Surrogate-model predictions for possibly hypothetical materials (not first-principles results).

an ML model of a learned potential gives Se-As-Sb glass (11 at.% As and 5 at.% Sb, balance Se) a density of 4.28 g/cc.

an ML model of a learned potential gives amorphous Al48Si33Ta19 oxide a density of 3.59 g/cc.